# Values estimated by a neural network

crystal	method	remark	estimated band gap (tail states excluded) [eV]
amorphous As39Ga10S35Se16	ML-HSE06	a learned potential made the glass	2.18